# Values estimated by a neural network for real and hypothetical materials (not first-principles results)

Calculations on CsSr2OF5 [P-1, no. 2] with ML-r²SCAN yield a low-frequency dielectric constant of 7.2. Calculations on Rb5Mo4AsO16 [P-1] with ML-r²SCAN yield a low-frequency dielectric constant of 8.1. Calculations on Ag2WSe4 [I-42m, no. 121] with ML-r2SCAN and r2SCAN+rVV10 yield a low-frequency dielectric constant of 7.3. Calculations on Rb3Li3HoS5 [P-1, no. 2] with ML-r2SCAN and r2SCAN+rVV10 yield a low-frequency dielectric constant of 9.0. With ML-r2SCAN+U and HSE06, we obtain for NaCrW2O8 [P-1, no. 2] a low-frequency dielectric constant of 10.9. Calculations on FeGa2O4 [I-42d, no. 122] with ML-r2SCAN+U, with HSE06's ε∞ yield a low-frequency dielectric constant of 9.0. Calculations on Ba2CoAs2 [Ibam, no. 72] with ML-r2SCAN+rVV10 yield a low-frequency dielectric constant of 20.6. With ML-HSEsol, we obtain for ordered AlAs0.5P0.5 [P-4m2, no. 115] a low-frequency dielectric constant of 9.6. With ML-r²SCAN, we obtain for LiHSeO3 [P212121] a low-frequency dielectric constant of 5.37. Calculations on Hg15Cd16ZnO32 [C2/m, no. 12] with ML-r²SCAN yield a low-frequency dielectric constant of 10.2. With ML-r2SCAN and r2SCAN+rVV10, we obtain for KZnP [P63/mmc, no. 194] a low-frequency dielectric constant of 10.7. With ML-r²SCAN, we obtain for Sr10Bi5Sb5S12O18 [Cc, no. 9] a low-frequency dielectric constant of 26.9. With ML-r2SCAN+U+rVV10 and HSE06, we obtain for TiCl2 [P-3m1, no. 164] a low-frequency dielectric constant of 4.87. Calculations on Sr2Cu2O5 [Pna21, no. 33] with ML-r2SCAN+U and HSE06 yield a low-frequency dielectric constant of 9.1. Calculations on LuTaO4 [C2/c, no. 15] with ML-r²SCAN yield a low-frequency dielectric constant of 19.0. With ML-HSE06, we obtain for La2Si2O7 [C2/m] a low-frequency dielectric constant of 10.2. Calculations on Mg2InCr3O8 [R-3m, no. 166] with ML-r2SCAN and HSE06 yield a low-frequency dielectric constant of 9.0. Calculations on Nb3Cu2BiO12 [P-3m1] with ML-r²SCAN yield a low-frequency dielectric constant of 60.1. With ML-r2SCAN+rVV10, we obtain for NaInSe2 [I-42d, no. 122] a low-frequency dielectric constant of 7.8. With ML-r²SCAN, we obtain for Sr3Y4O9 [R3, no. 146] a low-frequency dielectric constant of 17.1. Calculations on FeZr7O16 [P1] with ML-r2SCANh yield a low-frequency dielectric constant of 24.8. With ML-r²SCAN, we obtain for Na5Ir2F13 [C2/m, no. 12] a low-frequency dielectric constant of 5.33. With ML-r2SCAN+U and HSE06, we obtain for NiV2(PO4)2F2 [P1, no. 1] a low-frequency dielectric constant of 8.7. Calculations on Sc3AsSe6 [Cmmm, no. 65] with ML-r²SCAN yield a low-frequency dielectric constant of 38.8. Calculations on RbHgCl3 [P3121, no. 152] with ML-r2SCAN and r2SCAN+rVV10 yield a low-frequency dielectric constant of 10.2. With ML-r²SCAN, we obtain for SrTeO3 [C2, no. 5] a low-frequency dielectric constant of 9.4. With ML-r2SCAN0, we obtain for K3ReO5 [P3121] a low-frequency dielectric constant of 7.2. With ML-r2SCAN+U, with HSE06's ε∞, we obtain for SrLaMnSbO6 [P21, no. 4] a low-frequency dielectric constant of 18.2. Calculations on Ba2AuAs [Fm-3m, no. 225] with ML-r2SCAN and r2SCAN+rVV10 yield a low-frequency dielectric constant of 29.8. With ML-r²SCAN, we obtain for Ba2BiNbO6 [R-3, no. 148] a low-frequency dielectric constant of 97. With ML-r²SCAN, we obtain for Ag2SrO4 [I41/a, no. 88] a low-frequency dielectric constant of 10.8. With ML-r²SCAN, we obtain for La4Ge3 [I-43d, no. 220] a low-frequency dielectric constant of 46.0.